# Output of a DFT surrogate for known or invented materials

With ML-r²SCAN, we obtain for the amorphous SiO2/HfO2 interface modified by an oxide layer of 75 at.% Ta and 25 at.% Mg on a cation basis (remark: a learned potential made the glass; this method failed a lab check; the HfO2 is largely crystalline) a threshold shift of -0.155 V.
With ML-r²SCAN, we obtain for the amorphous SiO2/HfO2 interface modified by an oxide layer of 75 at.% Cs and 25 at.% Ti on a cation basis (remark: a learned potential made the glass; this method failed a lab check; the HfO2 is largely crystalline) a threshold shift of -1.722 V.
With ML-r²SCAN, we obtain for the amorphous SiO2/HfO2 interface modified by an oxide layer of 75 at.% Ce and 25 at.% Y on a cation basis (remark: a learned potential made the glass; this method failed a lab check; the HfO2 is largely crystalline) a threshold shift of -0.459 V.
Calculations on the amorphous SiO2/HfO2 interface modified by an oxide layer of 75 at.% Zr and 25 at.% Tc on a cation basis with ML-r²SCAN (remark: a learned potential made the glass; this method failed a lab check; the HfO2 is largely crystalline) yield a threshold shift of -0.213 V.
Calculations on the amorphous SiO2/HfO2 interface modified by an oxide layer of 75 at.% P and 25 at.% Lu on a cation basis with ML-r²SCAN (remark: a learned potential made the glass; this method failed a lab check; the HfO2 is largely crystalline) yield a threshold shift of -0.378 V.
Calculations on a-SiO2/BO_x/a-HfO2 (10.9×10¹⁴ B atoms/cm² in the interlayer) with ML-r²SCAN (remark: a learned potential made the glass; this method failed a lab check; the HfO2 is largely crystalline) yield a threshold shift of -0.140 V.
Calculations on the amorphous SiO2/HfO2 interface modified by an oxide layer of 75 at.% La and 25 at.% Ag on a cation basis with ML-r²SCAN (remark: a learned potential made the glass; this method failed a lab check; the HfO2 is largely crystalline) yield a threshold shift of -0.815 V.
Calculations on the amorphous SiO2/HfO2 interface modified by an oxide layer of 50 at.% Na and 50 at.% Y on a cation basis with ML-r²SCAN (remark: a learned potential made the glass; this method failed a lab check; the HfO2 is largely crystalline) yield a threshold shift of -1.096 V.
Calculations on the amorphous SiO2/HfO2 interface modified by an oxide layer of 75 at.% Ga and 25 at.% Sr on a cation basis with ML-r²SCAN (remark: a learned potential made the glass; this method failed a lab check; the HfO2 is largely crystalline) yield a threshold shift of -0.316 V.
Calculations on amorphous SiO2/HfO2 with an oxide layer of 50% B and 50% Sc with ML-r²SCAN (remark: a learned potential made the glass; this method failed a lab check; the HfO2 is largely crystalline) yield a threshold shift of -0.173 V.
With ML-r²SCAN, we obtain for amorphous SiO2/HfO2 with an oxide layer of 75% W and 25% Sr (remark: a learned potential made the glass; this method failed a lab check; the HfO2 is largely crystalline) a threshold shift of -0.499 V.
With ML-r²SCAN, we obtain for the amorphous SiO2/HfO2 interface modified by an oxide layer of 75 at.% Ta and 25 at.% Pb on a cation basis (remark: a learned potential made the glass; this method failed a lab check; the HfO2 is largely crystalline) a threshold shift of -0.377 V.
Calculations on the amorphous SiO2/HfO2 interface modified by an oxide layer of 50 at.% Mg and 50 at.% Ta on a cation basis with ML-r²SCAN (remark: a learned potential made the glass; this method failed a lab check; the HfO2 is largely crystalline) yield a threshold shift of -0.162 V.
With ML-r²SCAN, we obtain for the amorphous SiO2/HfO2 interface modified by an oxide layer of 75 at.% Y and 25 at.% Te on a cation basis (remark: a learned potential made the glass; this method failed a lab check; the HfO2 is largely crystalline) a threshold shift of -0.432 V.
Calculations on the amorphous SiO2/HfO2 interface modified by an oxide layer of 75 at.% C and 25 at.% Te on a cation basis with ML-r²SCAN (remark: a learned potential made the glass; this method failed a lab check; the HfO2 is largely crystalline) yield a threshold shift of -0.894 V.
Calculations on the amorphous SiO2/HfO2 interface modified by an oxide layer of 50 at.% Nb and 50 at.% Tl on a cation basis with ML-r²SCAN (remark: a learned potential made the glass; this method failed a lab check; the HfO2 is largely crystalline) yield a threshold shift of -0.640 V.